Estimates, from a fitted model

Columns: ML-estimated electron effective mass [m₀]; ML-estimated ΔH_f [eV/atom]; ML-estimated bulk modulus [GPa]; ML-estimated low-frequency dielectric constant; ML-estimated band-gap energy [electron volts]
Cd1.15Sc0.017In1.683Sn0.15O4 (Fd-3m): 0.226 -1.7 160 12.1 3.07
ZnInBO4 (R-3m): 0.360 -2.2 160 9.9 3.77
cesium selenide: 0.308 -1.3 14 7.3 3.26
TiAs$_{0.97}$P$_{0.03}$O$_{4}$: 3.12 -2.3 77 15.2 2.96
AlGaSb$_{2}$ (No. 216): 0.107 -0.24 57 13.8 1.18
Mg$_{2}$Sc$_{2}$In$_{4}$S$_{11}$: 0.61 -1.3 70 14.3 2.24
AgHg3TaO6 (R-3c): 0.56 -1.2 90 18.6 2.40
strontium nitride: 0.258 -0.70 61 16.7 0.99
Cd$_{2}$Si: 0.155 0.02 63 22.8 0.51
Pb0.71Sn0.29Se: 0.0490 -0.48 51 297 0.08
diphosphorus trisulfide: 1.42 -0.25 14 7.4 3.11
GdAg0.4Te1.7Se0.3: 0.500 -1.3 48 19.3 0.70
BiTe$_{0.6}$Se$_{0.4}$Cl: 0.211 -0.61 29 32.7 0.85
BaNa2Mn2S6 (P21): 2.83 -1.2 33 11.8 1.60
BeTe$_{0.95}$Se$_{0.05}$: 0.430 -0.51 66 8.2 2.81
dipotassium diselenide: 0.472 -1.1 18 6.5 1.70
S$_{10}$Se$_{3}$As$_{6}$: 0.64 -0.12 13 10.4 2.06
LaGa$_{2}$ClO$_{4}$: 0.425 -2.7 100 13.3 4.67
BrLaSe: 1.20 -2.3 45 14.4 2.88
RbHgSb: 0.0497 -0.39 23 13.6 0.29
Tl$_{3}$TeS$_{3}$: 0.342 -0.26 21 30.6 1.41
RbAlSe2: 0.433 -1.4 19 7.4 3.53
Be$_{2}$Mn$_{2}$SnSe$_{6}$: 0.66 -0.73 46 11.1 1.69
Cd0.36Hg0.64Te: 0.0328 -0.28 41 16.4 0.28
BiSF: 0.406 -1.3 47 63 1.73
SAs$_{2}$: 0.74 -0.13 13 12.5 1.77
MgCr$_{2}$Se$_{4}$: 0.486 -0.9 74 10.5 1.41
rhenium pentabromide: 3.16 -0.42 11 5.8 1.03
CaNbS$_{3}$: 1.08 -1.7 71 19.9 0.86
Ca0.94Ba0.06SO4: 0.60 -2.5 52 7.1 8.21
Sn$_{0.04}$Pb$_{0.96}$Se: 0.0484 -0.50 52 279 0.16
Ba5S4Te: 0.465 -2.3 43 11.9 3.41